Machine-learning estimates for materials that may not exist

Calculations on rhombohedral RbDyS2 (0001) on hexagonal ZnS (10-10) [4H polytype] with ML-r²SCAN+rVV10 with HSE06 band edges (remark: 4f levels left out) yield a valence offset (film less substrate) of 3.21 eV.

With an ML model of a dielectric-dependent hybrid + SOC, we obtain for LaGa0.75Sc0.25O3/NaTaO3 on K0.5Ag0.5TaO3(001) (remark: this method failed a lab check) an electron barrier from the first layer into the second of -2.37 eV.

Calculations on orthorhombic Hf2O(AsO4)2 (Cmce) with ML-HSE yield an estimated band gap of 6.12 eV.

Calculations on Bi(0001) on Bi2O3(010) (bismite structure) with ML-r²SCAN+rVV10 with HSE06 band edges yield an electron barrier of 1.39 eV.

Calculations on amorphous Si45Ga36Sn10In9 oxide with ML-r²SCAN+rVV10 (remark: a learned potential made the glass) yield a density of 3.95 g/cm³.

Calculations on the (010) surface of Al2MoO6 (P1) with an ML model of the study of adsorption in HSE06 (starting from r²SCAN's structures) yield an adsorption energy of H by HSE06 of -1.08 eV.

Calculations on orthorhombic ZnSc4O7 (100) (Cmcm) (from the bulk band edges) with ML-HSE yield an ionization energy of 6.70 eV.

With ML-r²SCAN, we obtain for a neutral vacancy on the Tb sublattice (VTb) in tetragonal TbSbO4 (I4_1/amd) (Tb-rich growth conditions) a formation energy of 16.07 eV.

Calculations on β-Al1.5In0.5O3/β-AlIn0.25Ga0.75O3 on β-Al1.25Ga0.75O3(001) with an ML model of a dielectric-dependent hybrid + SOC (remark: this method failed a lab check) yield a hole barrier from the first layer into the second of -0.08 eV.

With ML-r²SCAN+rVV10, we obtain for 1L HfS2 supported on As (01-12) a unrelaxed work of separation of 0.34 J/m².

With ML-r²SCAN+rVV10, we obtain for 1L MoSSe (Se side down) supported on Mo (111) a unrelaxed work of separation of 1.58 J/m².

With an ML model of a dielectric-dependent hybrid + SOC, we obtain for a β-Ga0.75Al1.25O3/β-Ga0.5Al1.5O3 heterostructure (substrate: β-Ga2O3(010)) (remark: this method failed a lab check) an electron barrier from the first layer into the second of 0.18 eV.

Calculations on amorphous Ti78Al12Ta10 oxide with ML-r²SCAN+rVV10 (remark: a learned potential made the glass) yield a density of 4.39 g/cm³.

Calculations on a β-Al0.5In0.25Ga1.25O3/β-Al1.25In0.5Ga0.25O3 heterostructure (substrate: β-In0.25Ga1.75O3(−201)) with an ML model of a dielectric-dependent hybrid + SOC (remark: this method failed a lab check) yield an electron barrier from the first layer into the second of 0.41 eV.

With ML-r²SCAN, we obtain for trigonal Ba6Zn7Ge4Ru7 (P-3m1) a formation energy of -0.30 eV per atom.

With ML-r²SCAN, we obtain for glassy Si0.6La0.36Ti0.04O1.82 (remark: a learned potential made the glass) a formation energy of -3.24 eV/atom.

Calculations on the (100) surface of Tl3AsSe4 (Pnma) (from the bulk band edges) with ML-HSE yield an ionization energy of 5.24 eV.

With an ML model of a dielectric-dependent hybrid + SOC, we obtain for a CaSnO3/SrSnO3 heterostructure (substrate: NdGaO3(001)) (remark: this method failed a lab check) an electron barrier from the first layer into the second of -0.46 eV.

With ML-r²SCAN, we obtain for cubic Pt2RuGa (331) (Fm-3m) a work function of 4.96 eV.

Calculations on rhombohedral Y4AgSi3As2 (10-11) (R-3m) with ML-r²SCAN yield a surface energy of 1.15 J/m².

With ML-r²SCAN, we obtain for monoclinic RbB4CN3 (C2/c) an electron effective mass of 0.61 electron masses.

Calculations on Al and Zn on each other's sites in cubic ZnAl (Pm-3m) (charge: 0) with ML-r²SCAN yield an energy to exchange two nearby atoms of 0.21 eV.

Calculations on orthorhombic ordered Mg0.5Zn3.5SiN4 (Cmce) with ML-evGW0 yield an estimated band gap of 2.68 eV.

With ML-HSE, we obtain for glassy SiAlSrScOxNy (Si:Al:Sr:Sc = 57:22:13:8, O:N = 64:36) (remark: a learned potential made the glass) an estimated gap with tail states of 4.28 eV.

Calculations on a dilute Ca solute in Mo (Im-3m) with ML-r²SCAN yield a heat of solution from its element of 2.86 eV.

With ML-r²SCAN, we obtain for Zn4IrC3 (I4132) a bulk modulus of 149 GPa.

Calculations on Y10Si2Ni2Rh9 (F-43m) with ML-r²SCAN yield a formation energy of -0.81 eV per atom.

Calculations on the (001) surface of NaPr2AgO4 (P21/c) with ML-r²SCAN yield a surface energy of 0.82 J/m².

With ML-r²SCAN, we obtain for Ba4Th2O7F2 (P21/c) (remark: without LO-TO splitting) a highest zone-center phonon of 600 cm⁻¹.

Calculations on Y2RhAuIn4 (Amm2) with ML-r²SCAN yield a plasma frequency of 3.63 eV.

Calculations on an amorphous SiO2/HfO2 gate stack with 50% Ga–50% Nb oxide dipole layer with ML-r²SCAN (remark: a learned potential made the glass; this method failed a lab check; the HfO2 is largely crystalline) yield a threshold shift of 0.001 V.

With ML-r²SCAN and r²SCAN+rVV10, we obtain for monoclinic C18H11BF2N2O2 (P2_1) an electronic permittivity of 3.38.